# Approximate values from a learned model for known or invented materials

1. Sr6AgAl (I4/mmm): ML-DFT-r2SCAN bulk modulus K 17 GPa